According to ML-r2SCAN+U shifted to the HSE06 gap, monoclinic K2Ni3As2O10H2 (space group C2/m) has an ideal PCE at 0.5 μm absorber thickness (direct transitions only) of 0 %.
According to ML-r2SCAN+U shifted to the HSE06 gap, rhombohedral MoCdF6 (space group R-3) has an ideal PCE at 0.5 μm absorber thickness (direct transitions only) of 1 %.
According to ML-r2SCAN shifted to the HSE06 gap + SOC, monoclinic Cd3S2Cl2 (space group C2/m) has an ideal PCE at 0.5 μm absorber thickness (direct transitions only) of 4 %.
At the ML-r2SCAN+U+rVV10 shifted to the HSE06 gap level, monoclinic RhCrI6 (space group C2) shows an ideal PCE at 0.5 μm absorber thickness (direct transitions only) of 21 %.
At the ML-r2SCAN+rVV10 shifted to the HSE06 gap level, Nb5V7O30 (space group P321) shows an ideal PCE at 0.5 μm absorber thickness (direct transitions only) of 1 %.
According to ML-r2SCAN+rVV10 shifted to the HSE06 gap, orthorhombic RaHBr3 (space group Pna2_1) has an ideal PCE at 0.5 μm absorber thickness (direct transitions only) of 0 %.
According to ML-r2SCAN+rVV10 shifted to the HSE06 gap, orthorhombic UAgRbSe3 (space group Cmcm) has an ideal PCE at 0.5 μm absorber thickness (direct transitions only) of 14 %.
According to ML-r2SCAN shifted to the HSE06 gap, tetragonal HK2ScV2O8 (space group P4_2/mnm) has an ideal PCE at 0.5 μm absorber thickness (direct transitions only) of 0 %.
According to ML-r2SCAN shifted to the HSE06 gap, trigonal WGd2Ba3O9 (space group P-3m1) has an ideal PCE at 0.5 μm absorber thickness (direct transitions only) of 0 %.
According to ML-r2SCAN+rVV10 shifted to the HSE06 gap, monoclinic Ge8H7ClO3 (space group P2_1) has an ideal PCE at 0.5 μm absorber thickness (direct transitions only) of 5 %.
According to ML-r2SCAN+rVV10 shifted to the HSE06 gap, W15H18BrNO (space group P-1) has an ideal PCE at 0.5 μm absorber thickness (direct transitions only) of 17 %.
At the ML-r2SCAN shifted to the HSE06 gap level, hexagonal Ru2Sn2Nb6Ba3O26 (space group P-62m) shows an ideal PCE at 0.5 μm absorber thickness (direct transitions only) of 13 %.
At the ML-r2SCAN+rVV10 shifted to the HSE06 gap level, orthorhombic ordered K1.5Rb1.5GaSnBi (space group Ibam) shows an ideal PCE at 0.5 μm absorber thickness (direct transitions only) of 23 %.
According to ML-r2SCAN+U shifted to the HSE06 gap, rhombohedral NiMn3Se6O24 (space group R3) has an ideal PCE at 0.5 μm absorber thickness (direct transitions only) of 7 %.
According to ML-r2SCAN shifted to the HSE06 gap, orthorhombic MgSrSiO4 (space group Pnma) has an ideal PCE at 0.5 μm absorber thickness (direct transitions only) of 0 %.
According to ML-r2SCAN+U+rVV10 shifted to the HSE06 gap, Tl2MnTiBr6 (space group P-1) has an ideal PCE at 0.5 μm absorber thickness (direct transitions only) of 5 %.
According to ML-r2SCAN+rVV10 shifted to the HSE06 gap, monoclinic ordered Ba0.25Sr0.5Ca0.25Te (space group P2/m) has an ideal PCE at 0.5 μm absorber thickness (direct transitions only) of 4 %.
At the ML-r2SCAN+rVV10 shifted to the HSE06 gap level, tetragonal Cs2GeI2Cl2 (space group I4/mmm) shows an ideal PCE at 0.5 μm absorber thickness (direct transitions only) of 21 %.
At the ML-r2SCAN shifted to the HSE06 gap + SOC level, monoclinic C2H5FN6PbNi (space group P2_1/c) shows an ideal PCE at 0.5 μm absorber thickness (direct transitions only) of 2 %.
According to ML-r2SCAN+rVV10 shifted to the HSE06 gap, monoclinic C12H10Cl2 (space group C2/c) has an ideal PCE at 0.5 μm absorber thickness (direct transitions only) of 0 %.
At the ML-r2SCAN shifted to the HSE06 gap level, hexagonal Sc4CaSi3O13 (space group P6_3) shows an ideal PCE at 0.5 μm absorber thickness (direct transitions only) of 0 %.
At the ML-r2SCAN+U shifted to the HSE06 gap level, Ba5Ca5Sc2In3W5O30 (space group P-1) shows an ideal PCE at 0.5 μm absorber thickness (direct transitions only) of 18 %.
According to ML-r2SCAN shifted to the HSE06 gap, IrTa(PO4)3 (space group P1) has an ideal PCE at 0.5 μm absorber thickness (direct transitions only) of 21 %.
At the ML-r2SCAN+rVV10 shifted to the HSE06 gap level, monoclinic Si14H12BFN2O2 (space group C2/m) shows an ideal PCE at 0.5 μm absorber thickness (direct transitions only) of 8 %.
According to ML-r2SCAN shifted to the HSE06 gap, monoclinic NiUO4 (space group Pc) has an ideal PCE at 0.5 μm absorber thickness (direct transitions only) of 4 %.
According to ML-r2SCAN shifted to the HSE06 gap, monoclinic Cu2O3H3Br (space group C2/m) has an ideal PCE at 0.5 μm absorber thickness (direct transitions only) of 1 %.
According to ML-r2SCAN shifted to the HSE06 gap, monoclinic MgAgLiCl4 (space group P2_1/c) has an ideal PCE at 0.5 μm absorber thickness (direct transitions only) of 0 %.
At the ML-r2SCAN shifted to the HSE06 gap level, Na6BeH8 (space group Fm-3m) shows an ideal PCE at 0.5 μm absorber thickness (direct transitions only) of 0 %.
According to ML-r2SCAN shifted to the HSE06 gap, Na6ZnCrH11 (space group Fm-3m) has an ideal PCE at 0.5 μm absorber thickness (direct transitions only) of 0 %.
At the ML-r2SCAN shifted to the HSE06 gap level, Fr6Co2H9F3 (space group Fm-3m) shows an ideal PCE at 0.5 μm absorber thickness (direct transitions only) of 0 %.
According to ML-r2SCAN shifted to the HSE06 gap, monoclinic Tl3Zr2Rb3F14 (space group Cc) has an ideal PCE at 0.5 μm absorber thickness (direct transitions only) of 0 %.
At the ML-r2SCAN shifted to the HSE06 gap level, trigonal ordered Ga0.5In0.5F3 (space group P312) shows an ideal PCE at 0.5 μm absorber thickness (direct transitions only) of 0 %.